Estimates from a network trained on simulations for real and hypothetical materials (not simulated directly).

Within ML-r2SCAN meta-GGA, Sn at infinite dilution in cubic Fe [Fm3̄m] is found to have a heat of solution from its element of 0.82 eV.
Zr at infinite dilution in fcc Sn was studied in ML-r2SCAN meta-GGA, where its heat of solution from its element equals 0.35 eV.
Mn at infinite dilution in hexagonal Zr [P6/mmm] was studied in ML-r2SCAN meta-GGA, where its heat of solution from its element equals 0.37 eV.
Within ML-r2SCAN meta-GGA, Nb at infinite dilution in cubic Ta [Im3̄m] is found to have a heat of solution from its element of 0.06 eV.